A (100)-oriented surface of C2 Cs1 O6 Y1 (C2/c) was studied in ML-DFT (r2SCAN), where its ionization energy equals 6.04 eV.

Within ML-DFT (r2SCAN), a (100)-oriented surface of Bi3 Ga5 Se12 (P-1) is found to have an ionization energy of 5.93 eV.

The (001) surface of Sr8Pt8Te8SO47 (P1) was studied in ML-DFT (r2SCAN), where its ionization energy equals 4.43 eV.

A (010)-oriented surface of Cl4 Ge1 K2 (Fmm2) was studied in ML-r2SCAN+rVV10, where its ionization energy equals 5.32 eV.

The (121) surface of Ba3CeS7 (Imm2) was studied in ML-r2SCAN+rVV10, where its ionization energy equals 4.68 eV.

Within ML-DFT (r2SCAN), the (001) surface of CsLiS (P4/nmm) is found to have an ionization energy of 2.19 eV.

Within ML-DFT (r2SCAN), a (010)-oriented surface of thulium tantalate (C2/c) (remark: 4f levels left out) is found to have an ionization energy of 8.02 eV.

A (001)-oriented surface of Cd1 S4 W1 (Pnma) was studied in ML-r2SCAN+rVV10, where its ionization energy equals 6.45 eV.

The (0001) surface of AgScSe2 (R3m) was studied in ML-r2SCAN+rVV10, where its ionization energy equals 4.76 eV.

Within ML-DFT (r2SCAN), the (010) surface of Sc2O3 (Cc) is found to have an ionization energy of 6.00 eV.

A (0001)-oriented surface of Al2 O8 Sc1 Sr1 Y1 (P-3m1) was studied in ML-DFT (r2SCAN), where its ionization energy equals 4.75 eV.

Within ML-DFT (r2SCAN), a (001)-oriented surface of Hg1 O5 Ti2 (Cmcm) is found to have an ionization energy of 6.51 eV.

Within ML-r2SCAN+rVV10, the (0001) surface of DyH2Br (P-3m1) (remark: 4f levels left out) is found to have an ionization energy of 5.80 eV.

Within ML-r2SCAN+rVV10, a (001)-oriented surface of Ag1 S2 Tm1 (P-421m) (remark: 4f levels left out) is found to have an ionization energy of 5.56 eV.

A (101)-oriented surface of lithium zirconium nitride (I-42d) was studied in ML-DFT (r2SCAN), where its ionization energy equals 3.40 eV.

The (0001) surface of YbBr2 (P-3m1) was studied in ML-r2SCAN+rVV10, where its ionization energy equals 3.85 eV.

Within ML-r2SCAN+rVV10, a (111)-oriented surface of Cu1 Pu2 Rb1 S4 (Cmcm) is found to have an ionization energy of 3.65 eV.

The (10-10) surface of Cu3Ga4PS6 (R3) was studied in ML-DFT (r2SCAN), where its ionization energy equals 5.29 eV.

Within ML-DFT (r2SCAN), a (100)-oriented surface of Au3 In1 Se7 (P1) is found to have an ionization energy of 5.51 eV.

Within ML-DFT (r2SCAN), a (023)-oriented surface of F5 Ga1 Tl2 (Cmcm) is found to have an ionization energy of 6.84 eV.

Within ML-DFT (r2SCAN), a (0001)-oriented surface of sodium hexafluoroniobate (R-3) is found to have an ionization energy of 10.27 eV.

A (01-3)-oriented surface of Er4 Hf3 O12 (P-1) was studied in ML-DFT (r2SCAN) (remark: 4f levels left out), where its ionization energy equals 6.35 eV.

The (001) surface of Rb2BeCr2CdS6 (P21) was studied in ML-DFT (r2SCAN), where its ionization energy equals 2.95 eV.

Within ML-r2SCAN+U, the (111) surface of Ag2CuFeO4 (P2/m) is found to have an ionization energy of 5.53 eV.